# Predictions of a model fitted to DFT (not first-principles results)

formula; symmetry; system; method; remark; result
orthorhombic Ag3Sn(001)/tetragonal MnF2(100) interface; -; -; ML-r2SCAN+rVV10 with HSE06 band edges; this method failed a lab check; electron barrier 2.27 eV
P1 Rh1 Te1; P2_13; -; ML-HSE06 hybrid DFT; -; electronic permittivity 18.0
Al2 Mg1 Sc4 Zn1; R-3m; -; ML-r2SCAN meta-GGA; -; plasma frequency 2.82 eV
Ca1 Mg1 O2(100) surface; Pna2_1; from the bulk band edges; ML-HSE06 hybrid DFT; -; ionization energy 5.41 eV
K4Ta3NbO12; R-3m; -; ML-HSE06 hybrid DFT; -; estimated band gap 3.46 eV
Fe3Co3Rh2; R-3m; (01-18) surface; ML-r2SCAN meta-GGA; -; surface energy 2.40 J/m2
Fe(100) contact to 1L-HfS2; -; -; ML-r2SCAN+rVV10; -; unrelaxed work of separation 1.85 J/m²
bct In(101)/MoSe5(010) (Cmcm) interface; -; -; ML-r2SCAN+rVV10; this method failed a lab check; work of separation 0.47 J/m²